Estimates from a network trained on simulations for possibly hypothetical materials

SrZrₓTi₁₋ₓO₃ (x = 0.5)/strontium hafnate on a (001) SrTiO₃ substrate by an ML model of a dielectric-dependent hybrid+SOC (remark: this method failed a lab check) → barrier height for electrons going from SrZr₀.₅Ti₀.₅O₃ to SrHfO₃ 1.5 eV
francium rubidium mercury fluoride Fr₂RbHgF₆ in P-1 by ML-r2SCAN → ΔE_f -2.3 eV/atom
Cs2YGaBr6 in P21/c by ML-r2SCAN+rVV10 → CBM effective mass 1.3 m_0
Na7PO6 in P213, (201) surface by ML-r2SCAN → surface energy 0.6 J/m²
cadmium strontium bromide CdSrBr₄ in C2/m by ML-r2SCAN+rVV10 → ΔE_f -1.7 eV/atom
InₓGa₁₋ₓSb (x = 0.25)/ZnSe₁₋ₓTeₓ (x = 0.9375) on a (001) In₀.₁₂₅Al₀.₈₇₅Sb substrate by ML-HSE06+SOC (remark: this method failed a lab check) → barrier height for holes going from In₀.₂₅Ga₀.₇₅Sb to ZnSe₀.₀₆₂₅Te₀.₉₃₇₅ 0.7 eV
MgIn₂Po₂S₂ in Pnma, (010) surface, from the bulk band edges by ML-r2SCAN → IP 5.4 eV
Cu-Ag-Zn compound CuAg₂Zn₄ in P1 by ML-r2SCAN → ΔE_f 0.0 eV/atom
Lu₀.₄₈Ta₀.₃₉Hf₀.₁₃O₁.₉₅₅ glass by ML-r2SCAN+rVV10 (remark: a learned potential made the glass) → formation energy per atom -3.5 eV/atom
cesium sodium lithium antimonide CsNaLiSb in R-3m, missing Sb atom (v_{Sb}) by ML-r2SCAN+rVV10 with HSE06 band edges (remark: further charges may be stable) → (0/1+) CTL above the VBM 1.4 eV
SbN2F3 in P21/m, (10-4) surface, from the bulk band edges by ML-HSE06 → IP 8.6 eV
rubidium azide (001) covered by beryllium oxide (10-10) by ML-r2SCAN+rVV10 (remark: this method failed a lab check) → ideal work of separation 0.6 J/m²